CdTe(BO3)2 (R-3)
functional: ML-r²SCAN+U
effective mass of electrons: 1.1 m_e